Surrogate-model predictions for materials that may not exist:

| compound | functional | remark | reversible work per unit area to separate the interface into two free surfaces [J m-2] |
|---|---|---|---|
| Ti-terminated Ti3SiC2(0001) (312 MAX type) with a Cr(110) overlayer | ML-r2SCAN+rVV10 | this method failed a lab check | 4.45 |
| Ca-terminated CaTiO3(010) (orthorhombic perovskite type) with an AgMg(110) overlayer | ML-r2SCAN+rVV10 | this method failed a lab check | 0.92 |
| CuZn(110) on MoC(10−10) (tungsten carbide structure) | ML-r2SCAN+rVV10 | this method failed a lab check | 3.27 |
| ZrO2-terminated BaZrO3(001) (cubic perovskite type) with a Zn(0001) overlayer | ML-r2SCAN+rVV10 | this method failed a lab check | 0.78 |
| Ta2C(0001) (anti-CdI2 type) with a Fe(110) overlayer | ML-r2SCAN+rVV10 | this method failed a lab check | 5.36 |
| B-terminated TiB2(0001) (aluminium diboride type) with a Co(0001) overlayer | ML-r2SCAN+rVV10 | this method failed a lab check | 5.01 |
| K(110) on Al-ended Ti3AlC2(0001) (312 MAX structure) | ML-r2SCAN+rVV10 | this method failed a lab check | 0.80 |
| Hf(0001) on Ti-ended PbTiO3(100) (tetragonal perovskite structure) | ML-r2SCAN+rVV10 | this method failed a lab check | 2.92 |
| La(111) on NbSi2(11−21) (C40 structure) | ML-r2SCAN+rVV10 | this method failed a lab check | 2.85 |
| YAlO3(010) (orthorhombic perovskite type) with a Mo(110) overlayer | ML-r2SCAN+rVV10 | this method failed a lab check | 2.57 |
| Ta3N5(011) (pseudobrookite type) with an Al(001) overlayer | ML-r2SCAN+rVV10 | this method failed a lab check | 1.40 |
| HfN(110) (rock salt type) with a Ce(111) overlayer | ML-r2SCAN+rVV10 | this method failed a lab check | 3.59 |
| Pd(001) on ThO2(110) (fluorite structure) | ML-r2SCAN+rVV10 | this method failed a lab check | 1.42 |
| Ru(0001) on Mo2C(111) (ζ-Fe2N structure) | ML-r2SCAN+rVV10 | this method failed a lab check | 4.23 |
| ThO2(111) (fluorite type) with a Ta(110) overlayer | ML-r2SCAN+rVV10 | this method failed a lab check | 1.60 |
| SiO2(101) (α-cristobalite structure) with a Re(0001) overlayer | ML-r2SCAN+rVV10 | this method failed a lab check | 0.41 |
| YTaO4(010) (M′-fergusonite type) with an AgMg(110) overlayer | ML-r2SCAN+rVV10 | this method failed a lab check | 0.67 |
| TiN(001) on IrO2(101) (rutile structure) | ML-r2SCAN+rVV10 | this method failed a lab check | 3.00 |
| Mo(110) on ThO2(111) (fluorite structure) | ML-r2SCAN+rVV10 | this method failed a lab check | 1.54 |
| ZrO2-terminated BaZrO3(001) (cubic perovskite type) with a Sr(111) overlayer | ML-r2SCAN+rVV10 | this method failed a lab check | 1.17 |
| CaMoO4(001) (scheelite type) with an Au(111) overlayer | ML-r2SCAN+rVV10 | this method failed a lab check | 0.45 |
| Co-terminated CoSi(111) (FeSi type) with a Ni(001) overlayer | ML-r2SCAN+rVV10 | this method failed a lab check | 4.22 |
| Nb-terminated Nb2AlC(0001) (211 MAX type) with a Cu(001) overlayer | ML-r2SCAN+rVV10 | this method failed a lab check | 4.33 |
| LiNbO3(11−20) (lithium niobate type) with a CoAl(110) overlayer | ML-r2SCAN+rVV10 | this method failed a lab check | 1.38 |
| AlF3(01−12) (rhombohedral trifluoride type) with a K(110) overlayer | ML-r2SCAN+rVV10 | this method failed a lab check | 0.70 |
| Ta-terminated Ta2N(10−11) (ε-Fe2N type) with a Ce(001) overlayer | ML-r2SCAN+rVV10 | this method failed a lab check | 3.59 |
| Ni2Si(100) (Co2Si type) with a Pd(111) overlayer | ML-r2SCAN+rVV10 | this method failed a lab check | 3.74 |
| Mo2C(111) (ζ-Fe2N type) with an Ir(111) overlayer | ML-r2SCAN+rVV10 | this method failed a lab check | 4.19 |
| V2C(110) (ζ-Fe2N type) with a K(110) overlayer | ML-r2SCAN+rVV10 | this method failed a lab check | 1.06 |
| SrMoO3(110) (cubic perovskite type) with an In(101) overlayer | ML-r2SCAN+rVV10 | this method failed a lab check | 0.96 |
| Ag(001) on BN(0001) (layered boron nitride structure) | ML-r2SCAN+rVV10 | this method failed a lab check | 0.43 |
| MgTiO3(10−14) (ilmenite type) with an In(101) overlayer | ML-r2SCAN+rVV10 | this method failed a lab check | 0.51 |